Estimates for ideal, clean interfaces

| compound | theory | work of separation [J/m²] |
|---|---|---|
| bcc Nb(110) covered by δ-NbN(100) | ML-estimated r2SCAN+rVV10 | 3.3 |